Machine-learning estimates for materials that may not exist.

| Compound | Space group | Theory | Remark | Result |
|---|---|---|---|---|
| RuAl(110) in contact with rock salt-structured TaN(001) | - | ML-r²SCAN+rVV10 | this method failed a lab check | interfacial work of separation 3.48 J/m² |
| PbHf0.75Sn0.25O3/La0.5Y0.5ScO3 interface on SrHfO3(001) | - | an ML model of a dielectric-dependent hybrid + SOC | this method failed a lab check | electron barrier from the first layer into the second layer 2.04 eV |
| NdSb2 (neodymium diantimonide) | Cmce, No. 64 | ML-r²SCAN+rVV10 | - | formation energy from the elements -0.97 eV per atom |
| LaGa0.25Sc0.75O3/PbHf0.25Ti0.75O3 on PrScO3(001) | - | an ML model of a dielectric-dependent hybrid + SOC | this method failed a lab check | electron barrier from the first layer into the second layer -2.91 eV |